Compound, Symmetry, Theory, Bulk modulus K [GPa]
Na2HAsO3, I-4, ML-r²SCAN, 35.8
Co2AlSi2, P-3m1, ML-r²SCAN, 193
Pu2NpBa3O9, C2/m, ML-r²SCAN, 121
SrRh2SiP, I4mm, ML-r²SCAN, 90
LiTi2N3, C2/m, ML-r²SCAN, 208
Cd2K2Te2S, C2/m, ML-r²SCAN+rVV10, 23.7
Pt2Ca3La2, C2/m, ML-r²SCAN, 35.4
Co9CeSi4, I4/mcm, ML-r²SCAN, 193
Sc3Hf2B2C2, Pmmn, ML-r²SCAN, 139
Cu3As3PPd, R3, ML-r²SCAN, 105
SnBa7P6, Ibam, ML-r²SCAN+rVV10, 37.8
Ti2GaGe3O6, R-3m, ML-r²SCAN, 122
CuY3Si3, Imm2, ML-r²SCAN, 94
In2Mg2SrSb4As4, Pc, ML-r²SCAN, 41.9
AlAu6Ca12, Im-3, ML-r²SCAN, 33.9
AlY2N, P63/mmc, ML-r²SCAN, 90